Surrogate-model predictions

{"compound": "Fm-3m LaMg3(110) on R-3m PdCoO2(01-12)", "method": "surrogate r2SCAN+rVV10", "work of separation [J/m²]": 3.01}
{"compound": "Fm-3m YSe(100) on P4/mmm TiAl(110)", "method": "surrogate r2SCAN+rVV10", "work of separation [J/m²]": 2.02}
{"compound": "P21/c MoO2(100)/Fm-3m GeTe(100) interface", "method": "surrogate r2SCAN+rVV10", "remark": "this method failed a lab check: work of separation", "work of separation [J/m²]": 0.58}
{"compound": "P63/mmc Re(10-10) on R-3c GaF3(11-20)", "method": "surrogate r2SCAN+rVV10", "remark": "this method failed a lab check: work of separation", "work of separation [J/m²]": 1.38}
{"compound": "Fd-3m YNi2(111)/Cmcm VB(010) interface", "method": "surrogate r2SCAN+rVV10", "work of separation [J/m²]": 3.65}
{"compound": "I-42d AgGaSe2(101) on P212121 KAs(010)", "method": "surrogate r2SCAN+rVV10", "work of separation [J/m²]": 0.34}
{"compound": "interface between W(110) and FeB-type ZrSi(111)", "method": "surrogate r2SCAN+rVV10", "remark": "this method has passed no lab check, and failed one on pairs that react", "work of separation [J/m²]": 4.31}
{"compound": "Pm-3m Cu3Au(100)/C2/m CoGe(100) interface", "method": "surrogate r2SCAN+rVV10", "work of separation [J/m²]": 2.91}
{"compound": "Fm-3m CaF2(111)/P21/m TiS3(001) interface", "method": "surrogate r2SCAN+rVV10", "work of separation [J/m²]": 0.31}
{"compound": "P21/m HfS3(001)/R-3 BaSnF6(01-12) interface", "method": "surrogate r2SCAN+rVV10", "work of separation [J/m²]": 0.23}
{"compound": "interface between Sc(0001) and C40-type NbSi2(11−21)", "method": "surrogate r2SCAN+rVV10", "remark": "this method has passed no lab check, and failed one on pairs that react", "work of separation [J/m²]": 3.79}
{"compound": "Fm-3m TbTe(100)/Im-3m Na(100) interface", "method": "surrogate r2SCAN+rVV10", "work of separation [J/m²]": 0.59}
{"compound": "R-3m RbTbSe2(0001) on P63/mmc BN(0001)", "method": "surrogate r2SCAN+rVV10", "work of separation [J/m²]": 0.2}
{"compound": "Cmcm Pd3Te2(021)/Im-3m Ta(110) interface", "method": "surrogate r2SCAN+rVV10", "work of separation [J/m²]": 3.75}
{"compound": "Fm-3m HoN(100)/I4/mmm Sr4As2O(001) interface", "method": "surrogate r2SCAN+rVV10", "work of separation [J/m²]": 0.8}
{"compound": "interface between Sb(0001) and O-ended delafossite-type PtCoO2(0001)", "method": "surrogate r2SCAN+rVV10", "remark": "this method has passed no lab check, and failed one on pairs that react", "work of separation [J/m²]": 1.45}
{"compound": "Fd-3m TiW(111) [bcc (111)] on P63/mmc Zr(10-11)", "method": "surrogate r2SCAN+rVV10", "work of separation [J/m²]": 4.24}
{"compound": "P-6m2 TaN(10-11) on F-43m LiZnN(110)", "method": "surrogate r2SCAN+rVV10", "remark": "this method failed a lab check: work of separation", "work of separation [J/m²]": 3.47}
{"compound": "P6422 TaSi2(0001)/P63/mmc AlTi4N3(0001) interface", "method": "surrogate r2SCAN+rVV10", "work of separation [J/m²]": 5.18}
{"compound": "R-3m KHoS2(0001)/F-43m AlAs(111)A interface", "method": "surrogate r2SCAN+rVV10", "work of separation [J/m²]": 0.34}
{"compound": "Pm-3n Nb3Pt(110)/P-3m1 Ba5Nb4O15(0001) interface", "method": "surrogate r2SCAN+rVV10", "remark": "this method failed a lab check: work of separation", "work of separation [J/m²]": 1.71}
{"compound": "CuAu(101) on ZnF2(100) (rutile structure)", "method": "surrogate r2SCAN+rVV10", "remark": "this method has passed no lab check, and failed one on pairs that react", "work of separation [J/m²]": 0.43}
{"compound": "I4/mmm TiAl3(001)/C2/m TaAs2(20-1) interface", "method": "surrogate r2SCAN+rVV10", "work of separation [J/m²]": 2.87}
{"compound": "P4/nmm PrSF(001) on I-4 Cu2ZnSnS4(100)", "method": "surrogate r2SCAN+rVV10", "work of separation [J/m²]": 0.45}